Surrogate-model predictions for real and hypothetical materials (not simulated directly)

[ML-r2SCAN] Mg2AuAl7 in P-4m2: permittivity at 633 nm (ε1) = -15.0